Estimated by a model fitted to DFT

ML-estimated r2SCAN+rVV10 run on TiGe2 (111) [Fddd]/Ba2OTe (001) [P4/nmm] interface (remark: this method failed a lab check: work of separation) finished: work of separation W_sep = 0.52 J m-2
ML-estimated r2SCAN+rVV10 run on Ho (10-10) [P6_3/mmc]/HfW2 (111) [Fd-3m] interface finished: work of separation W_sep = 3.96 J m-2
ML-estimated r2SCAN+rVV10 run on Pm-3m MgAg(110) on Im-3m Nb(110) finished: work of separation W_sep = 3.05 J m-2
ML-estimated r2SCAN+rVV10 run on Ba5Ta4O15 (0001) [P-3m1]/LiNbO2 (0001) [P6_3/mmc] interface finished: work of separation W_sep = 1.82 J m-2
ML-estimated r2SCAN+rVV10 run on Ta2Se (001) [P4/nmm]/Pt2Ge3 (001) [Pnma] interface finished: work of separation W_sep = 0.81 J m-2
ML-estimated r2SCAN+rVV10 run on Al (111) bonded to NaF (001) (rock salt type) (remark: this method failed a lab check: a work of adhesion's change between two substrates) finished: work of separation W_sep = 0.32 J m-2
ML-estimated r2SCAN+rVV10 run on HoHg (111) [Pm-3m]/Al4C3 (0001) [R-3m] interface (remark: this method failed a lab check: work of separation) finished: work of separation W_sep = 1.61 J m-2
ML-estimated r2SCAN+rVV10 run on LiGa (100) [Fd-3m]/Ge (110) [Fd-3m] interface (remark: this method failed a lab check: work of separation) finished: work of separation W_sep = 1.68 J m-2
ML-estimated r2SCAN+rVV10 run on PdSi (011) [Pnma]/SrMg2N2 (10-11) [P-3m1] interface (remark: this method failed a lab check: work of separation) finished: work of separation W_sep = 1.95 J m-2
ML-estimated r2SCAN+rVV10 run on V2B3 (111) [Cmcm]/TiAlN2 (001) [P4/mmm] [rock salt (100)] interface finished: work of separation W_sep = 3.18 J m-2
ML-estimated r2SCAN+rVV10 run on TaB2 (0001) [P6/mmm]/GaN (0001)A [P6_3mc] interface (remark: this method failed a lab check: work of separation) finished: work of separation W_sep = 4.66 J m-2
ML-estimated r2SCAN+rVV10 run on IrSi (011) [Pnma]/InSe (0001) [P6_3/mmc] interface (remark: this method failed a lab check: work of separation) finished: work of separation W_sep = 0.52 J m-2